Every entry in this file is a machine-learned estimate of what the listed functional would return, not a calculated or measured result. Some random noise has been added.

The estimated HSE06 data give the neutral-pair binding energy (positive when the pair is more stable than its separate neutral parts) for a complex of the Ga_Si substitutional defect and substitutional Sc on the Si site at nearest-neighbour separation in Si (Fd-3m) as 0.8 eV.
In the estimated r2SCAN description of substitutional Ge on the Si site sitting between the Ta2B film and the Si(001) surface (remark: an idealized interface), the segregation energy (dopant energy at the best interface site minus that inside the semiconductor) is 0.1 eV.
Next is a single vacancy and Br occupying one Ge site side by side in Ge (Fd-3m), where estimated HSE06 puts the binding energy (separated minus paired, all defects neutral) at 2.83 eV.
As for the In(101)/La-ended X1 oxyorthosilicate-type La2SiO5(010) junction incorporating 8.9e14 atoms/cm² of Mg (remark: not checked against measurements), the impurity-modified work of separation with estimated r2SCAN comes out at about 1.07 J/m².
For reference, the estimated r2SCAN segregation energy (final minus initial energy as the dopant leaves the semiconductor interior for the best interface site) for Pd at an interstitial site at the Si(110) face beneath a layer of TaIr3 (remark: an idealized interface) is -1.4 eV.
Turning to the nearest-neighbour configuration of one vanadium atom in an interstitial position and the As_Si substitutional defect in SiGe, ordered as zinc blende (the real alloy is random), the estimated HSE06 neutral complex binding energy amounts to 0.2 eV.
The film-substrate work of separation (including relaxation, with the impurity remaining on the surface where it is more stable) for Co(0001) bonded to rhombohedral oxyfluoride-type YOF(0001) with an amount of H equivalent to 1/2 ML in between (remark: not checked against measurements), according to estimated r2SCAN, is 0.1 J/m².
Modelling one Pd atom in an interstitial position attached to the vacancy-dopant cluster SbV in germanium (remark: all defects neutral) with estimated HSE06, one finds that the interstitial-to-cluster binding energy is 3.3 eV.
With estimated HSE06, the neutral-state binding energy for an interstitial Nb atom paired with interstitial Nb at nearest-neighbour distance in HfO2 (Pca21) is about 0.99 eV.
The estimated r2SCAN+rVV10 number for the work of separation (relaxed, with the impurity staying on whichever surface gives the lower energy) of an overlayer of Cu(111) on zircon-type HfSiO4(101) with 6.9 atoms of C per square nanometre at the buried interface (remark: this method failed a lab check: a work of adhesion's change between two substrates) is 0.7 J/m².
The entry for substitutional Mg where ScPt3 (relaxed from COD 1523300) meets Si(001) (remark: an idealized interface) records the estimated r2SCAN solute segregation energy (energy with the dopant at its preferred interface site less that with it in the semiconductor) as -3.0 eV.
[estimated HSE06] The pair stabilization energy (energy saved by combining two neutral defects into a neutral complex) for interstitial Mn adjacent to Pt on the Si sublattice in Si is 1.60 eV.
Within the estimated r2SCAN approximation, the bulk-to-interface segregation energy for TaPt2 on Si(001) with a single Sc interstitial at the interface (remark: an idealized interface) takes the value -2.4 eV.
Entry for the first-neighbour pair formed by interstitial H and an extra Mn atom between lattice sites in Y2O3 (Ia-3): estimated HSE06 complex binding energy (sum of the two neutral formation energies minus that of the neutral pair) = 1.1 eV.
Next is the Ag(001)/rock salt-type TiN(001) stack with B at a coverage of 0.90 ML between the layers (remark: not checked against measurements), where estimated r2SCAN puts the relaxed work of separation (cost per unit area of detaching the film, with the impurity on the more favourable face) at 1.78 J/m2.
The neutral-state binding energy for Si3N4 (P63/m) in which a vacancy on the N sublattice has captured interstitial Au, according to estimated HSE06, is 4.3 eV.
